Estimated by a model fitted to DFT

{"compound": "NdGaO3(110) (Pnma) with a TbMg(110) (Pm-3m) overlayer", "method": "surrogate r²SCAN+rVV10", "remark": "this method failed a lab check: work of separation", "W_sep [J/m^2]": 2.2}
{"compound": "I4/mmm Mn2Au(103) on R-3m RbLuSe2(0001)", "method": "surrogate r²SCAN+rVV10", "remark": "this method failed a lab check: work of separation", "W_sep [J/m^2]": 0.3}
{"compound": "Pb2OClF(001) (Cmme) with a NbP(101) (I41md) overlayer", "method": "surrogate r²SCAN+rVV10", "remark": "this method failed a lab check: work of separation", "W_sep [J/m^2]": 1.2}
{"compound": "Al(111) (Fm-3m) with a Ti5Se4(110) (I4/m) overlayer", "method": "surrogate r²SCAN+rVV10", "W_sep [J/m^2]": 1.1}
{"compound": "NiMnSb(110) (F-43m) with a ScSe(100) (Fm-3m) overlayer", "method": "surrogate r²SCAN+rVV10", "W_sep [J/m^2]": 1.3}
{"compound": "CdBr2(0001) (P63mc) [4H polytype] with a Mo3Ga(100) (Pm-3n) overlayer", "method": "surrogate r²SCAN+rVV10", "remark": "this method failed a lab check: work of separation", "W_sep [J/m^2]": 0.6}
{"compound": "FeAl3Si2(001) (Pbcn) with a TiAl3(001) (I4/mmm) overlayer", "method": "surrogate r²SCAN+rVV10", "W_sep [J/m^2]": 3.5}
{"compound": "AuZn(111) (Pm-3m) with a SrPd2(100) (Fd-3m) overlayer", "method": "surrogate r²SCAN+rVV10", "W_sep [J/m^2]": 2.6}
{"compound": "BaSnO3(110) (Pm-3m) with a Cu3TaTe4(110) (P-43m) overlayer", "method": "surrogate r²SCAN+rVV10", "W_sep [J/m^2]": 0.9}
{"compound": "Ta2Ni(110) (I4/mcm) with a MoO2(010) (P21/c) overlayer", "method": "surrogate r²SCAN+rVV10", "W_sep [J/m^2]": 4}
{"compound": "BaSe3(100) (P-421m) with a LaPd3(110) (Pm-3m) overlayer", "method": "surrogate r²SCAN+rVV10", "remark": "this method failed a lab check: work of separation", "W_sep [J/m^2]": 2}
{"compound": "film of Li(110) on HfGeO4(001)", "method": "surrogate r²SCAN+rVV10", "remark": "this method failed a lab check: a work of adhesion's change between two substrates", "W_sep [J/m^2]": 2.6}
{"compound": "Pd3S(110) (Cmcm) with a BaPd(111) (Cmcm) overlayer", "method": "surrogate r²SCAN+rVV10", "W_sep [J/m^2]": 2.4}
{"compound": "Im-3m K(111) on Fd-3m YIr2(100)", "method": "surrogate r²SCAN+rVV10", "W_sep [J/m^2]": 1.4}
{"compound": "R-3m BaGeF6(01-12) on P41212 TeO2(100)", "method": "surrogate r²SCAN+rVV10", "W_sep [J/m^2]": 0.5}
{"compound": "Fm-3m ScSe(100) on I-42d AgAlS2(101)", "method": "surrogate r²SCAN+rVV10", "remark": "this method failed a lab check: work of separation", "W_sep [J/m^2]": 0.7}
{"compound": "SrTl(111) (Pm-3m) with a V2AlC(0001) (P63/mmc) overlayer", "method": "surrogate r²SCAN+rVV10", "W_sep [J/m^2]": 2.7}
{"compound": "YPt2(110) (Fd-3m) with a Co2FeSi(110) (Fm-3m) overlayer", "method": "surrogate r²SCAN+rVV10", "W_sep [J/m^2]": 3.5}
{"compound": "AlTi4N3(0001) (P63/mmc) with a LaMg3(111) (Fm-3m) overlayer", "method": "surrogate r²SCAN+rVV10", "W_sep [J/m^2]": 2.6}
{"compound": "TaRu(101) (P4/mmm) with a TbTe(100) (Fm-3m) overlayer", "method": "surrogate r²SCAN+rVV10", "W_sep [J/m^2]": 2}
{"compound": "Rb2Se(110) (Fm-3m) with an YScO3(100) (Pnma) overlayer", "method": "surrogate r²SCAN+rVV10", "W_sep [J/m^2]": 0.9}
{"compound": "Cmcm ZrGe2(010) on R-3m KLuS2(10-11)", "method": "surrogate r²SCAN+rVV10", "remark": "this method failed a lab check: work of separation", "W_sep [J/m^2]": 0.6}
{"compound": "Ir(001) on PtCoO2(11−20) (delafossite structure)", "method": "surrogate r²SCAN+rVV10", "remark": "this method has passed no lab check, and failed one on pairs that react", "W_sep [J/m^2]": 3.1}
{"compound": "IrO2(110) (P42/mnm) with a Bi2Ru2O7(100) (Fd-3m) overlayer", "method": "surrogate r²SCAN+rVV10", "W_sep [J/m^2]": 1.8}